Estimates for ideal, clean interfaces

Q: What does ML-estimated r2SCAN+rVV10 give for the Re(0001)/Os(0001) interface?
A: The work of interfacial separation is 7.1 J/m^2.

Task: estimate the ML-estimated r2SCAN+rVV10 result for the Al(001)–Sn-terminated Zr<sub>2</sub>SnC(0001) (211 MAX type) interface (remark: this method has passed no lab check, and failed one on pairs that react).
Answer: work of separation (WoS) 2 J/m^2